Approximate values: calculated results with some random noise added.

Our approximate HSE06 estimate of the complex binding energy (Si_Sb (q = -1) + Si_Sb (q = -1) → (Si_Sb-Si_Sb) (q = -2), > 0 is attractive) for a defect pair of a substitutional Si impurity at the Sb site and a substitutional Si impurity at the Sb site in cubic GaSb is -0.3 eV.
In this work, the complex binding energy (Fermi level at the host's own trapped hole's level, > 0 is attractive) for a defect pair of a substitutional F impurity at the O site and H at an interstitial site in HfZrO4 (Pc, chemically ordered alloy) at the approximate HSE06 level is -0.18 eV.
This section concerns a defect pair of a substitutional Al impurity at the Ga site and a substitutional Zn impurity at the Ga site in wurtzite GaN, whose complex binding energy (Al_Ga (q = 0) + Zn_Ga (q = 0) → (Al_Ga-Zn_Ga) (q = 0), > 0 is attractive) in approximate HSE06 is about 0.03 eV.
System: Hf on Y's site next to Si on Y's site in cubic Y2O3 (Ia-3); functional: approximate HSE06; complex binding energy (Hf_Y (q = +1) + Si_Y (q = +1) → (Hf_Y-Si_Y) (q = +2), > 0 is attractive): about -0.52 eV.
The predicted complex binding energy (Hf_Si (q = 0) + N_O (q = +1) → (Hf_Si-N_O) (q = +1), > 0 is attractive) for a defect pair of a substitutional Hf impurity at the Si site and a substitutional N impurity at the O site in low quartz (SiO2), using approximate PBE0, is 0.16 eV.
The approximate HSE06 functional places the complex binding energy (Al_Ge (q = -1) + B_Ge (q = -1) → (Al_Ge-B_Ge) (q = -2), > 0 is attractive) for a defect pair of a substitutional Al impurity and a substitutional B impurity in diamond-cubic Ge at about -0.69 eV.
